Machine-learning estimates, not calculations

{"compound": "tetragonal SrTiO3", "space_group": "I4/mcm", "system": "complex of Be in place of one Sr atom and Mg substituting for Ti", "method": "surrogate HSE06", "complex binding energy for total charge -2 [eV]": 0.12}
{"compound": "wurtzite AlN", "system": "Hf replacing an Al atom paired with La replacing an Al atom", "method": "ML-estimated HSE06", "stabilization energy of the pair in Hf_Al(+1) + La_Al(0) → Hf_Al–La_Al(+1) [eV]": 0.13}
{"compound": "2H-MoS2", "system": "F_S-Hf_Mo complex", "method": "ML-HSE06", "pair binding energy (F_S(+1) + Hf_Mo(-1) → F_S–Hf_Mo(0)) [eV]": 1.32}
{"compound": "zinc-blende GaAs", "system": "S on As's site next to Sr on Ga's site", "method": "ML-estimated HSE06", "binding energy (positive if they attract) (Fermi level at the valence band's top) [eV]": 0.75}
{"compound": "α-Al2O3", "system": "Ag_Al-Sn_Al complex", "method": "ML-HSE06", "energy gain upon Ag_Al(-1) + Sn_Al(+1) → Ag_Al–Sn_Al(0) [eV]": 0.68}
{"compound": "rhombohedral perovskite LaAlO3", "system": "substitutional Lu on the Al site with substitutional Mo on the La site as its nearest neighbour", "method": "estimated HSE06", "neutral binding energy [eV]": 0.36}
{"compound": "cubic diamond (C)", "system": "B_C-V_C complex", "method": "ML-estimated HSE06", "binding energy for E_F pinned at mid-gap [eV]": 1.92}
{"compound": "4H-SiC", "system": "one K atom in an interstitial position with one H atom in an interstitial position as its nearest neighbour", "method": "ML-estimated HSE06", "reaction energy gain for H_i(+1) + K_i(+1) → H_i–K_i(+2) [eV]": 0.02}
{"compound": "InGaZnO4", "space_group": "P2/m", "system": "one F atom in place of a host O atom paired with substitutional Lu on the In site at nearest-neighbour distance, an ordered alloy", "method": "ML-estimated HSE06", "binding energy of the neutral pair [eV]": 0.12}
{"compound": "In0.5Ga0.5As, with In and Ga in alternate (001) planes (the real alloy is mostly random)", "system": "Li_i interstitial beside interstitial Cr", "method": "ML-HSE06", "binding energy (positive if they attract) (Cr_i(+1) + Li_i(+1) + 2 e⁻ → Cr_i–Li_i(0)) [eV]": -0.02}
{"compound": "wurtzite GaN", "system": "V_Ga-V_Ga complex", "method": "ML-predicted HSE06", "binding energy (positive if they attract) (v_Ga(+1) + v_Ga(+1) → v_Ga–v_Ga(+2)) [eV]": 0.63}
{"compound": "HfZrO4", "space_group": "Pc", "system": "substitutional Be on the Zr site and one N atom in place of a host O atom on neighbouring sites, an ordered alloy", "method": "ML-predicted HSE06", "binding energy of the complex formed via Be_Zr(-2) + N_O(+2) → Be_Zr–N_O(0) [eV]": 2.17}
{"compound": "monoclinic HfO2", "space_group": "P21/c", "system": "La-on-Hf substitution paired with I occupying one O site at nearest-neighbour distance", "method": "ML-predicted HSE06", "energy released by the reaction I_O(+3) + La_Hf(+1) → I_O–La_Hf(+4) [eV]": 1.68}
{"compound": "hafnon, HfSiO4", "system": "nearest-neighbor pair of a Zn atom occupying a Hf site and Nb at a Hf site", "method": "estimated HSE06", "pair binding energy at total charge -3 [eV]": -0.49}
{"compound": "cubic InP", "space_group": "F-43m", "system": "C on In's site next to Ga on P's site", "method": "ML-predicted HSE06", "binding energy (positive if they attract) (C_In(+1) + Ga_P(-1) → C_In–Ga_P(0)) [eV]": 1.45}
{"compound": "α-quartz SiO2", "system": "Na_i interstitial beside Li on the Si site", "method": "ML-estimated HSE06", "binding energy of the neutral pair [eV]": 7.51}
{"compound": "wurtzite ZnO", "system": "interstitial H in the first coordination shell of interstitial Cr", "method": "surrogate HSE06", "charge-conserving binding energy for Cr_i(+2) + H_i(+1) → Cr_i–H_i(+3) [eV]": -0.75}
{"compound": "α-SnO", "space_group": "P4/nmm", "system": "Mg on Sn's site next to interstitial N", "method": "ML-estimated HSE06", "binding energy for Mg_Sn(0) + N_i(+1) → Mg_Sn–N_i(+1) [eV]": 0.66}
{"compound": "bixbyite In2O3", "system": "nearest-neighbor pair of substitutional Zn on the In sublattice and a Lu_In substitution", "method": "ML-predicted HSE06", "binding energy (positive if they attract) (between neutral defects) [eV]": 0.15}
{"compound": "silicon", "system": "Sb replacing a Si atom paired with a Li_i interstitial", "method": "ML-predicted HSE06", "binding energy (positive if they attract) (Sb_Si(+1) + Li_i(+1) + 2 e⁻ → Sb_Si–Li_i(0)) [eV]": -0.1}
{"compound": "germanium", "system": "N on Ge's site next to Te on Ge's site", "method": "ML-estimated HSE06", "E_B (neutral) [eV]": 2.14}
{"compound": "cubic Y2O3", "system": "Ag_Y substitutional defect as a nearest neighbour of a single Sn atom replacing Y", "method": "estimated HSE06", "equilibrium binding energy at mid-gap [eV]": 0.75}
{"compound": "zircon-type ZrSiO4", "system": "Mg at a Zr site beside an In_Zr substitution", "method": "estimated HSE06", "neutral complex dissociation energy [eV]": 0.63}
{"compound": "cuprite (Cu2O)", "system": "Sn on Cu's site next to interstitial O", "method": "ML-estimated HSE06", "binding energy (positive if they attract) (Sn_Cu(+1) + O_i(-1) → Sn_Cu–O_i(0)) [eV]": 1.03}